Predictions of a model fitted to DFT for real and hypothetical materials (not simulated directly)

Pr0.7Ga0.3O1.5 on top of GaN / ML-r2SCAN with hybrid band edges (remark: a learned potential made the glass; this method failed a lab check; 4f levels left out) / electron barrier height: 1.4 eV
ThCd2Fe2Ir (P6/mmm) / ML-r2SCAN / B0: 114 GPa